ML estimates for known or invented materials (not calculations):

Br4I2Rb2Se (I4/m) by ML-r2SCAN+rVV10 → me* 0.35 mₑ
CdHgInOF5 (P21/c) by ML-r2SCAN+rVV10, without spin-orbit coupling, over all directions → me* 0.40 mₑ
C17H17N3OS (P-1) by ML-r2SCAN+rVV10 → me* 6.4 mₑ
Au2BaS4Sn (C2221) by ML-r2SCAN+rVV10 → me* 0.38 mₑ
C28H22Cd3O20P4 (P-1) by ML-r2SCAN+rVV10 → me* 5.5 mₑ
K3Rb3SSe2 (P-1) by ML-r2SCAN+rVV10 → me* 0.34 mₑ
Na2LiUCl6 (R3) by ML-r2SCAN+U+rVV10 → me* 11.9 mₑ
Ag6Cd4S15SeU3Y3 (C2/c) by ML-HSE06 → me* 0.66 mₑ